Estimates, from a fitted model

Each compound, then its ML-estimated volume per atom V₀ [Å³]
K2UI4O4, 30
NpV4Pt12, 15.2
Pa3Si0.8P3.2, 21
Th2SnTe, 30
Am2Co2I, 23
Rb0.94K0.06AgUSe3, 28
KUSbO7 (P2_1/c), 16.3
SrUTe2O8, 15.8
Lu2U2Al13Te2 (P-1), 20
Am2P2.9V0.1O10, 13.1
YURuO, 18.0
Ba3Pa2NiO9, 15.3
ThAs2H2, 18.1
U16Al13, 21
Rb6NaU3Sn4O20F (Pnnm), 16.4
USeMoO6, 16.4
NdU3V2O22, 17.5
Gd6U2In10Rh17, 18.3
USnAg, 24
UTa3Se10, 23
CsUSeBrO5, 22
KUCr2O8, 15.5